Estimated by a model fitted to DFT

{"formula": "Si-I", "case": "Ag on Si's site next to interstitial N", "xc": "ML-estimated HSE06", "binding energy (positive if they attract) (Ag_Si(0) + N_i(+1) → Ag_Si–N_i(+1)) [eV]": 1.16}
{"formula": "monoclinic HfO2", "case": "Na on Hf's site next to Ta on Hf's site", "xc": "ML-predicted HSE06", "charge-conserving binding energy for Na_Hf(-3) + Ta_Hf(+1) → Na_Hf–Ta_Hf(-2) [eV]": 0.92}
{"formula": "alpha-GaN", "case": "F_N-Ta_Ga complex", "xc": "ML-estimated HSE06", "binding energy (attraction positive) for F_N(+2) + Ta_Ga(+2) → F_N–Ta_Ga(+4) [eV]": -1.94}